ML estimates for known or invented materials (not simulated directly).

Q: What does ML-r2SCAN+rVV10 with HSE06 band edges give for Rh (111)/CaTiO3 (100) (orthorhombic perovskite type)?
A: The n-type SBH is 0.44 eV.

Q: What does ML-HSE06+SOC give for In0.25Al0.0625Ga0.6875As/Ge on InP(001) (remark: this method failed a lab check)?
A: The band offset VBM(In0.25Al0.0625Ga0.6875As) − VBM(Ge) is -0.59 eV.

Q: What does ML-r²SCAN give for LaRh3As2 in C2/m?
A: The predicted energy band gap is 0.00 eV.

Q: What does ML-r2SCAN+U give for the (001) surface plane of AgEuNiF6 in No. 15 (from the bulk band edges)?
A: The ionization potential is 6.19 eV.

Q: What does ML-r²SCAN give for the (10-11) surface of SnMn5O8 in R-3m?
A: The E_surf is 1.04 J m-2.

Q: What does ML-r2SCAN+rVV10 give for BaSnP2S8 in No. 147 (remark: without LO-TO splitting)?
A: The highest phonon wavenumber at q = 0 (without LO–TO splitting) is 593 cm⁻¹.

Q: What does ML-r2SCAN+rVV10 give for K4Pu3ZrSe8 in No. 166?
A: The K0 is 41.8 GPa.

Q: What does ML-r2SCAN+rVV10 with HSE06 band edges give for Bi(0001) on YF3(001) (β-YF3 structure)?
A: The n-type SBH is 4.44 eV.

Task: estimate the ML-GGA-PBEsol result for the (10-1) surface plane of MoRu2Si in No. 12.
Answer: workfunction 4.72 eV

Task: estimate the ML-r2SCAN+U and HSE06 result for Tb2Ga6B7SbO24 in R32.
Answer: ε∞ 3.41

Task: estimate the ML-r2SCAN with HSE06 band edges result for TaRu on Ga2AsSb(001) (remark: this method failed a lab check).
Answer: n-type SBH 0.13 eV

Q: What does ML-r²SCAN give for Hf7SiO16 in P-1?
A: The CBM effective mass is 3.1 m_e.

Task: estimate the ML-r2SCAN with HSE06's shift result for a-Ba0.75Si0.25O1.25 (remark: a learned potential made the glass; this method failed a lab check).
Answer: predicted Tauc gap 4.49 eV

Q: What does ML-r²SCAN give for the Ru3Tc/SiO2 interface (remark: a learned potential made the glass; this method failed a lab check)?
A: The effective workfunction Φ_eff is 4.32 eV.

Task: estimate the ML-r²SCAN result for the (100) surface plane of Ca3MgO4 in No. 139.
Answer: E_surf 0.75 J m-2

Task: estimate the ML-r²SCAN result for the Mg_Si–Si_Mg double antisite in MgV3Si2O8 in No. 63 (charge: 0).
Answer: site-exchange energy for two neighboring atoms 3.02 eV

Q: What does ML-r²SCAN give for amorphous Sn60W30Zn10 oxide (remark: a learned potential made the glass)?
A: The DC dielectric constant is 13.7.

Q: What does ML-r²SCAN give for the (010) surface plane of TiBeFe8Ni3B8 in No. 44?
A: The E_surf is 2.64 J m-2.

Q: What does ML-r2SCAN+rVV10 give for a-W0.78Nb0.16Al0.06O2.83 (remark: a learned potential made the glass)?
A: The ΔEf is -2.32 eV atom⁻¹.

Task: estimate the ML-r²SCAN result for DyHoIrO2 in P42/mmc.
Answer: shear modulus G 63 GPa

Task: estimate the ML-r2SCAN with hybrid band edges result for Be0.7Dy0.3O1.5 in contact with monolayer MoS2 (remark: a learned potential made the glass; this method failed a lab check; 4f levels left out).
Answer: electron tunneling barrier 3.47 eV

Task: estimate the ML-r2SCAN+rVV10 with HSE06 band edges result for the ZnGa2O4 (110) (Fd-3m)/SrMg2Bi2 (0001) (P-3m1) interface.
Answer: band offset VBM(ZnGa2O4) − VBM(SrMg2Bi2) -4.15 eV

Q: What does ML-r2SCAN+rVV10 give for a-Ge0.13Sb0.07Te0.52Se0.28 (remark: a learned potential made the glass)?
A: The density is 5.20 g/cm^3.

Task: estimate the ML-r²SCAN result for the (11-20) surface plane of Cs4BaSr3Sb3AsO12 in No. 146 (from the bulk band edges).
Answer: ionization potential 3.81 eV